Neural-network predictions (not first-principles results)

ML-r2SCAN run on LaMgTiN3 (space group Pnma) finished: mean electron mass = 0.67 m_e
ML-r2SCAN run on Gd1 In3 K1 O6 (space group P1, #1) finished: mean electron mass = 0.49 m_e
ML-r2SCAN run on Cd1 Nb2 O6 (space group C2/m, #12) finished: mean electron mass = 1.54 m_e
ML-r2SCAN run on Fe4 Li9 N8 Na3 (space group Ibam, #72) finished: mean electron mass = 4.8 m_e